ML estimates for real and hypothetical materials (not calculations)

1. niobium digermanide (10-10) (P6_222)/IGZO(11-20) (R3m) interface: ML-r2SCAN+rVV10 (remark: this method failed a lab check) ideal work of separation 1.92 J m⁻²
2. SmRh(100) (Pm-3m)/aluminum arsenide (100) (F-43m) interface: ML-r2SCAN+rVV10 (remark: this method failed a lab check) ideal work of separation 3.34 J m⁻²
3. I4/mmm OsAl2(001) on P63/mmc WSe2(0001): ML-r2SCAN+rVV10 (remark: this method failed a lab check) ideal work of separation 0.76 J m⁻²
4. vanadium dihydride (111) (Fm-3m)/magnesium silicon arsenide (110) (I-42d) interface, lattice match 2: ML-r2SCAN+rVV10 (remark: this method failed a lab check) ideal work of separation 0.96 J m⁻²